Compound & Symmetry & Functional & Elastic constant (C11) [GPa] \\
\hline
hexagonal W$_{4}$ZnC$_{2}$P & P$\bar{6}$m2, hexagonal & ML-r2SCAN meta-GGA & 452 \\